- CuCoAlO4 [R3]: ML-DD-r²SCANH with spin-orbit coupling estimated VBM–CBM gap 2.6 eV